Surrogate-model predictions

zinc-blende GaAs, Sn occupying one Ga site as a nearest neighbour of substitutional Ba on the Ga site / surrogate HSE06 / energy lowering upon pairing, Ba_Ga(0) + Sn_Ga(+1) → Ba_Ga–Sn_Ga(+1) 0.11 eV
diamond-cubic Ge, nearest-neighbor pair of interstitial N and a Te_Ge substitution / surrogate HSE06 / Fermi-level-dependent binding energy at mid-gap 0.92 eV